Zn(0001) on HfSiO4(100) / ML-r2SCAN+rVV10 with HSE06 band edges / electron injection barrier 2.09 eV
Au(001) on Y2Si2O7(110) / ML-r2SCAN+rVV10 with HSE06 band edges / electron injection barrier 3.23 eV
TiAl(101) on corundum-structured In2O3(11−20) / ML-r2SCAN+rVV10 with HSE06 band edges / electron injection barrier -0.74 eV
NiAl(110) on Ga2O3(100) (β-gallia structure) / ML-r2SCAN+rVV10 with HSE06 band edges / electron injection barrier 0.29 eV
Ni(001) on CaTiO3(001) / ML-r2SCAN+rVV10 with HSE06 band edges / electron injection barrier 0.29 eV
Nb(110) on Li2CO3(001) / ML-r2SCAN+rVV10 with HSE06 band edges / electron injection barrier 2.72 eV
Os(0001) on CaZrO3(001) / ML-r2SCAN+rVV10 with HSE06 band edges / electron injection barrier 2.06 eV
Nb(110) on PbWO4(001) / ML-r2SCAN+rVV10 with HSE06 band edges / electron injection barrier 1.23 eV